Exercise 4. Use the fact that the ML-estimated bandgap of La0.8In0.2CoO3 is 0.75 eV.